{"formula": "BaPaTaO6", "sg": "R3m", "xc": "ML-DFT-r2SCAN", "static dielectric constant κ": 27}
{"formula": "MoB2O6", "sg": "P2", "xc": "ML-r²SCAN, with HSE06's ε∞", "static dielectric constant κ": 7}
{"formula": "NaCoVO4", "sg": "Imma", "xc": "ML-r²SCAN and HSE06", "static dielectric constant κ": 10}
{"formula": "K2Sn(SO4)2", "sg": "P212121", "xc": "ML-DFT-r2SCAN", "static dielectric constant κ": 12}
{"formula": "HCdCl3", "sg": "Pnma", "xc": "ML-r²SCAN and r²SCAN+rVV10", "static dielectric constant κ": 7}
{"formula": "KBiMo2O8", "sg": "I212121", "xc": "ML-r²SCAN and HSE06", "static dielectric constant κ": 21}
{"formula": "ZnIn5BiSe4S6", "sg": "P21/m", "xc": "ML-r²SCAN and r²SCAN+rVV10", "static dielectric constant κ": 23}
{"formula": "Ra2Sn2BiB3O12", "sg": "R-3", "xc": "ML-DFT-r2SCAN", "static dielectric constant κ": 14}
{"formula": "C13H16O4S", "sg": "I4/mcm", "xc": "ML-DFT-r2SCAN", "static dielectric constant κ": 3.6}
{"formula": "Ca3C3Se", "sg": "P-6m2", "xc": "ML-r²SCANh", "static dielectric constant κ": 15}
{"formula": "Cs2LaGdO4", "sg": "C222", "xc": "ML-DFT-r2SCAN", "static dielectric constant κ": 21}
{"formula": "LaCa(O2)2", "sg": "P-1", "xc": "ML-PBE0", "static dielectric constant κ": 13}